Surrogate-model predictions for known or invented materials (not simulated directly):

Task: estimate the ML-HSE06 on a learned potential's paths result for Te interstitial migration in monoclinic HgTeS₃ (Cc, #9) (ion charge: 1, path: the easiest).
Answer: diffusion barrier 0.5 eV

Q: What does ML-r²SCAN+rVV10 with HSE06 band edges give for 1L-BiOBr/copper (110) (remark: this method failed a lab check)?
A: The E_c − E_F at the interface is -0.6 eV.

Q: What does ML-r²SCAN+rVV10 give for rhombohedral ordered Zn₀.₅Cd₀.₅Se (R3m, #160)?
A: The conduction-band effective mass is 0.11 mₑ.

Task: estimate the ML-r2SCAN result for Ca2Ni2P (C2/c).
Answer: unscreened plasma frequency 2.6 eV

Q: What does ML-r²SCAN with HSE06 band edges give for Cr replacing Al in tetragonal AlLiSiS₄ (I4̄, #82) (under the most favorable growth conditions for the defect) (remark: further charges may be stable)?
A: The formation energy for E_F in the middle of the band gap is 1.2 eV.

Task: estimate the ML-r²SCAN+U result for triclinic Ni₅Zr₃Mg₅Hf₂O₂₀ (P1, #1).
Answer: formation enthalpy -2.8 eV atom⁻¹

Q: What does an ML model of a dielectric-dependent hybrid + SOC give for the junction between lead titanate and KₓAg₁₋ₓTaO₃ (x = 0.5) on GdScO₃(001) (remark: this method failed a lab check)?
A: The valence band lineup (PbTiO₃ measured from K₀.₅Ag₀.₅TaO₃) is 0.9 eV.

Task: estimate the ML-r²SCAN+rVV10 with HSE06 band edges result for the rhombohedral trinickel diselenide (101̄1)/c-BN (110) interface (remark: this method failed a lab check).
Answer: E_c − E_F at the interface 2.5 eV